Machine-learning estimates, not calculations

When a F_i interstitial beside Hf substituting for C in 3C-SiC (space group F-43m) is calculated with ML-HSE06, the binding energy (Fermi level at the valence band's top) is 1.03 eV. We ran estimated HSE06 on a complex of Na on the In site and interstitial O in bixbyite In2O3 (space group Ia-3) and found that its binding energy, neutral complex from neutral partners is 2.57 eV.